Q: What does ML-r²SCAN+U give for potassium titanium bromide (KTi4Br11) (P-3m1)?
A: The density-of-states mass of conduction electrons is 7.4 mₑ.

Task: estimate the ML-r²SCAN+rVV10 result for rubidium sodium palladium antimonide (RbNaPdSb2) (Cmcm).
Answer: density-of-states mass of conduction electrons 1.63 mₑ

Task: estimate the ML-r2SCAN meta-GGA result for bismuth gallium chromium oxide (BiGaCrO6) (P-1).
Answer: density-of-states mass of conduction electrons 5.9 mₑ

Task: estimate the ML-r²SCAN+rVV10 result for Y3PSe6 (Cmc21).
Answer: density-of-states mass of conduction electrons 1.83 mₑ